amorphous Ga52Si30Te18
functional: ML-r²SCAN+rVV10
remark: a learned potential made the glass
Young's modulus: 71 GPa

amorphous Ti81Hf13Ta6 oxide
functional: ML-r²SCAN+rVV10
remark: a learned potential made the glass
Young's modulus: 126 GPa